These calculated values have been blurred a little, so none is exact

wurtzite GaN, Mn_i migration, charge state +2, unpaired electrons: 5 / approximate r2SCAN / migration barrier (within the (0 0 1) plane) 1.48 eV
orthorhombic YF3, Ni_i migration, charge state 0 / approximate r2SCAN / migration barrier (along [0 1 0]) 0.01 eV
fluorite-type CaF2, As_i migration, charge state -1 / approximate r2SCAN / migration barrier (within the (1 1 1) plane) 0.28 eV
zinc-blende BAs, La_i migration, charge state +3 / approximate r2SCAN (remark: r2SCAN's barrier changed by -0.31 eV from the smaller supercell to the larger, so it may not be converged in the cell's size; The final single points moved r2SCAN's barrier by +0.19 eV, so it depends on the k-points, or on which electronic state a run finds) / migration barrier (in all three dimensions) 2.7 eV
diamond-cubic C, Pt_i migration, charge state 0 / approximate r2SCAN / migration barrier (in all three dimensions) 4.54 eV
corundum Al2O3, scandium–vacancy pair moving on the aluminum sublattice, charge state -3 / approximate r2SCAN / migration barrier (in all three dimensions) 2.59 eV
HfSiO4 (space group I41/amd), He migration by the interstitial mechanism, zircon-type, charge 0 / approximate r2SCAN / migration barrier (along [0 0 1]) 0.33 eV
α-quartz GeO2, Li_i migration, charge state +1 / approximate HSE06 / migration barrier (along [0 0 1]) 0.01 eV
ordered zinc-blende In0.5Ga0.5As, Br_i migration, charge state -1 / approximate r2SCAN / migration barrier (within the (0 0 1) plane) 0.65 eV
polar orthorhombic HfO2, indium–vacancy pair moving on the hafnium sublattice, charge state -5 / approximate r2SCAN (remark: The guest and the vacancy have formal charges of one sign, so they may repel, and be kept together only by the definition; The r2SCAN search in 96 sites also met a path whose top is at only about 2.2 eV) / migration barrier (within the (0 1 0) plane) 2.75 eV
ordered zinc-blende Si0.5Ge0.5, P_i migration, charge state +1 / approximate r2SCAN / migration barrier (in all three dimensions) 0.1 eV
zinc-blende BN, calcium–vacancy pair moving on the boron sublattice, charge state -4 / approximate r2SCAN / migration barrier (in all three dimensions) 3.6 eV
rhombohedral LaAlO3, Zn_i migration, charge state +2 / approximate r2SCAN / migration barrier (in all three dimensions) 1.09 eV
3C-SiC, Pt_i migration, charge state +2 / approximate r2SCAN / migration barrier (in all three dimensions) 2.52 eV
Ga2O3 (space group C2/m), Cl migration by the interstitial mechanism, β-phase, charge -1 / approximate HSE06 / migration barrier (along [0 1 0]) 0.1 eV
β-Si3N4, P_i migration, charge state +1 / approximate HSE06 / migration barrier (along [0 0 1]) 0.21 eV
bulk 2H-WS2, Na_i migration, charge state +1 / approximate r2SCAN (remark: r2SCAN's barrier changed by -0.16 eV from the smaller supercell to the larger, so it may not be converged in the cell's size) / migration barrier (within the (0 0 1) plane) 1.38 eV
zinc-blende GaP, germanium–vacancy pair moving on the gallium sublattice, charge state -2 / approximate HSE06 / migration barrier (in all three dimensions) 2.08 eV
rutile TiO2, Be_i migration, charge state +2 / approximate HSE06 / migration barrier (along [0 0 1]) 0.57 eV
wurtzite ZnO, Pt_i migration, charge state 0 / approximate HSE06 / migration barrier (within the (0 0 1) plane) 1.37 eV
rock-salt TaC, nickel–vacancy pair moving on the tantalum sublattice / approximate r2SCAN / migration barrier (in all three dimensions) 3.62 eV
rhombohedral YOF, Ca_i migration, charge state +2 / approximate r2SCAN (remark: In r2SCAN the search met a form with two or more host atoms on other elements' sites, 2.2 eV under the path's top) / migration barrier (in all three dimensions) 3.74 eV
diamond-cubic Ge, bismuth–vacancy pair moving on the germanium sublattice, charge state -2, unpaired electrons: 1 / approximate r2SCAN (remark: At the lowest form or the saddle a carrier is only weakly bound, and spreads over much of the supercell; The program warned of excitonic_instability at the lowest form or on the highest hop, so an electronic state may not be the lowest) / migration barrier (in all three dimensions) 1.06 eV
bixbyite Y2O3, Sb_i migration, charge state +5 / approximate HSE06 (remark: r2SCAN's barrier changed by -0.42 eV from the smaller supercell to the larger, so it may not be converged in the cell's size; In r2SCAN a form with the displaced host atom further from the guest, or the host further rearranged, lies up to 0.3 eV below the lowest compact form) / migration barrier (in all three dimensions) 2.26 eV
ZrSiO4 (space group I41/amd), W migration by the interstitial mechanism, zircon-type, charge +6 / approximate HSE06 / migration barrier (along [0 0 1]) 1.01 eV
bixbyite Sc2O3, Cu_i migration, charge state +1 / approximate HSE06 / migration barrier (in all three dimensions) 0.18 eV
zinc-blende ZnS, copper–vacancy pair moving on the zinc sublattice, charge state -3 / approximate HSE06 (remark: The guest and the vacancy have formal charges of one sign, so they may repel, and be kept together only by the definition) / migration barrier (in all three dimensions) 0.84 eV
fluorite-type CoSi2, tantalum–vacancy pair moving on the cobalt sublattice / approximate r2SCAN / migration barrier (in all three dimensions) 3.14 eV
rock-salt ZrN, rhenium–vacancy pair moving on the zirconium sublattice / approximate r2SCAN (remark: The lowest form has the vacancy as far from the guest as the definition allows, so they may repel, and be kept together only by the definition) / migration barrier (in all three dimensions) 3.47 eV
bixbyite In2O3, boron–vacancy pair moving on the indium sublattice, charge state -3 / approximate HSE06 / migration barrier (in all three dimensions) 2.6 eV
zinc-blende AlAs, C_i migration, charge state 0, unpaired electrons: 2 / approximate r2SCAN (remark: The search reached its limit of time before it had tried every likely hop, so a lower path is likelier than usual; If the spin changes on the way, to 0 unpaired electrons, the barrier in r2SCAN could be as low as 0.93 eV; If the spin changes on the way, to 0 unpaired electrons, the barrier in HSE06 could be as low as 0.80 eV) / migration barrier (in all three dimensions) 1.48 eV
hexagonal La2O3, Mo_i migration, charge state +6 / approximate r2SCAN / migration barrier (within the (0 0 1) plane) 1.41 eV